compound & symmetry & theory & electron–LO-phonon coupling constant α$_e$ \\
\hline
RaAlBO$_4$ & Cm & ML-r2SCAN & 2.98 \\
Ti$_2$N$_2$O & P6$_3$/mmc & ML-r2SCAN & 0.86 \\
Si$_2$Te$_3$Se & Cm & ML-r2SCAN+rVV10 and r2SCAN & 0.336 \\
RbDyMo$_2$O$_8$ & P4/mmm & ML-r2SCAN & 4.6 \\
Ba3Sr3La2Sc2S12 & P21 & ML-r2SCAN+rVV10 and r2SCAN & 2.46 \\
Cs$_3$SiTe$_3$ & C2/m & ML-r2SCAN+rVV10 and r2SCAN & 2.52 \\
Cs$_3$Ho$_2$Br$_9$ & R-3c & ML-r2SCAN+rVV10 and r2SCAN & 7.9 \\
C$_8$H$_6$N$_6$O$_5$ & P-1 & ML-r2SCAN & 4.3 \\
Na$_3$GaSi$_3$TeO$_{11}$ & Pm & ML-r2SCAN & 4.3 \\
Na$_3$Ca$_3$GaAs$_4$ & P6$_3$mc & ML-r2SCAN & 0.78 \\
ScHoTeO$_6$ & P-31c & ML-r2SCAN & 2.64 \\
BaAg$_2$SnSeTe$_3$ & P1 & ML-r2SCAN+rVV10 and r2SCAN & 0.89 \\
KAu(SO$_4$)$_2$ & P-1 & ML-r2SCAN & 10.5 \\
MgS2O5 & Pbcn & ML-r2SCAN & 4.7 \\
CaTiMnTeO$_8$ & C2 & ML-r2SCAN & 4.9 \\
K2CN2 & C2/m & ML-r2SCAN & 3.64 \\
CuMnGaS3 & I-42d & ML-r2SCAN+rVV10 and r2SCAN & 0.45 \\
K$_2$In$_2$Au$_2$As$_4$O$_{16}$(OH)$_2$ & P-1 & ML-r2SCAN & 5.7 \\
Li$_{16}$Mg$_2$BePt$_2$Cl$_{26}$ & P2$_1$/c & ML-r2SCAN+rVV10 and r2SCAN & 8.4 \\
Ho$_2$Ca(SO$_4$)$_2$(TeO$_3$)$_2$ & P-1 & ML-r2SCAN & 6.0 \\
C$_{10}$H$_{12}$O$_{14}$Sc$_2$ & P-1 & ML-r2SCAN+rVV10 and r2SCAN & 6.7 \\
La$_3$CuSiS$_7$ & P6$_3$ & ML-r2SCAN & 1.68 \\
Ba2Zn(PO4)2 & C2/m & ML-r2SCAN & 3.49 \\
Ta$_3$Sb(PO$_4$)$_6$ & R3 & ML-r2SCAN & 7.2 \\
Gd$_4$Ti$_3$O$_{12}$ & P-1 & ML-r2SCAN & 6.1 \\
BaAu2O4 & I41/a & ML-r2SCAN & 2.48 \\
MgZn$_4$Se$_5$ & P3m1 & ML-r2SCAN+rVV10 and r2SCAN & 0.44 \\
MgAs$_2$O$_6$ & P-31m & ML-r2SCAN & 1.53 \\
DyO(NO$_3$) & Aem2 & ML-r2SCAN & 6.2 \\
LaLiSe2 & No. 166 & ML-r2SCAN & 1.90 \\
Mg2Ga2Se2S3 & I-42d & ML-r2SCAN & 0.73 \\
Li4As2O7 & P-1 & ML-r2SCAN & 2.19 \\